{"formula": "C18H14CuN8", "sg": "P-1", "xc": "ML-DFT (r2SCAN)", "electronic polarisability [Å³ per formula unit]": 40.3}
{"formula": "C19H19NO", "sg": "Cc", "xc": "ML-hybrid DFT (HSE06)", "electronic polarisability [Å³ per formula unit]": 29.4}
{"formula": "PdF₄ (palladium tetrafluoride)", "sg": "P2/m, monoclinic", "xc": "ML-hybrid DFT (HSE06)", "electronic polarisability [Å³ per formula unit]": 6.56}
{"formula": "Be₂Ge₂AsSb₃", "sg": "P1, triclinic", "xc": "ML-DFT (r2SCAN)", "electronic polarisability [Å³ per formula unit]": 35.2}
{"formula": "NiLiCl₃", "sg": "P6₃/mmc, hexagonal", "xc": "ML-hybrid DFT (HSE06)", "electronic polarisability [Å³ per formula unit]": 9.2}
{"formula": "CoMg₂S₃", "sg": "Pnma, orthorhombic", "xc": "ML-hybrid DFT (HSE06)", "electronic polarisability [Å³ per formula unit]": 16.0}
{"formula": "ZnNa₆As₂Se₇", "sg": "P2₁/m, monoclinic", "xc": "ML-hybrid DFT (HSE06)", "electronic polarisability [Å³ per formula unit]": 49.5}
{"formula": "HfAg₂F₆", "sg": "P6̄2m, hexagonal", "xc": "ML-hybrid DFT (HSE06)", "electronic polarisability [Å³ per formula unit]": 9.5}
{"formula": "Ba3HoRu2O9", "sg": "P63/mmc", "xc": "ML-hybrid DFT (HSE06)", "electronic polarisability [Å³ per formula unit]": 31.4}
{"formula": "Hg2SnSiP4", "sg": "I-4", "xc": "ML-DFT (r2SCAN)", "electronic polarisability [Å³ per formula unit]": 35.7}
{"formula": "TiBiF₇", "sg": "P2₁, monoclinic", "xc": "ML-hybrid DFT (HSE06)", "electronic polarisability [Å³ per formula unit]": 11.3}
{"formula": "Ba3Al2P4", "sg": "C2/c", "xc": "ML-r2SCAN and r2SCAN+rVV10", "electronic polarisability [Å³ per formula unit]": 41.8}
{"formula": "BaY2Mo4O16", "sg": "C2/c", "xc": "ML-DFT (r2SCAN)", "electronic polarisability [Å³ per formula unit]": 38.4}
{"formula": "Sc₂SiHgMo₂Se₃S₈", "sg": "Cm, monoclinic", "xc": "ML-DFT (r2SCAN)", "electronic polarisability [Å³ per formula unit]": 60.1}
{"formula": "BePrRbSe₃", "sg": "Cmcm, orthorhombic", "xc": "ML-r2SCAN and r2SCAN+rVV10", "electronic polarisability [Å³ per formula unit]": 23.1}
{"formula": "Bi₂Te₂S", "sg": "Pnma, orthorhombic", "xc": "ML-hybrid DFT (HSE06)", "electronic polarisability [Å³ per formula unit]": 32.8}